Estimates, from a fitted model

# ML-estimated band gap [eV]
Sr₂P₀.₀₄Ta₀.₉₆InO₆ 4.08
Ga₂GeS₄ 2.62
PdSe₁.₅₉Te₀.₄₁ (C2/c, #15) 0.55
NaSnAsS5 2.18
Ba(GdO₂)₂ 4.92
FeCl2.85O0.15 2.11
Ag4SnSe3 (P4/ncc) 0.77
Ga₀.₀₅BiCu₄B₂.₉₅O₁₀ 2.27
ZnHg₃(OCl₂)₂ 2.79
Cs₀.₉₄Rb₀.₀₆ErZnSe₃ 2.53
In₀.₅₃Ga₀.₃₇Al₀.₁Sb₀.₁As₀.₉ 0.81
Nd₁.₃Pr₀.₇W₂O₉ 3.85
Na1.07Zn0.5Ge0.93Ga0.5N3 2.70
Al0.71In0.29N 3.75
Sr₀.₀₅Y₀.₉₅O₂ 4.43
Sr3Hf2O7 5.58